Predictions of a model fitted to DFT for possibly hypothetical materials.

[ML-r2SCAN meta-GGA] NiRh2B2 [C2/c], (100) surface: work function Φ = 4.88 eV